Machine-learning estimates for materials that may not exist.

When the cobalt copper antimonide CoCuSb4 (space group P2/m, No. 10) is calculated with ML-r2SCAN, the d ln μ/d ln V of the magnetic moment μ is 5.83.

We ran ML-r2SCAN on Co4Sn (space group R-3m) and found that its d ln μ/d ln V of the magnetic moment μ is 0.64.

When Sr3Fe2Mo2O12 (space group P1) is calculated with ML-r2SCAN+U, the d ln μ/d ln V of the magnetic moment μ is 0.06.

We ran ML-r2SCAN on BaOsF6 (space group P-31m) and found that its d ln μ/d ln V of the magnetic moment μ is 0.03.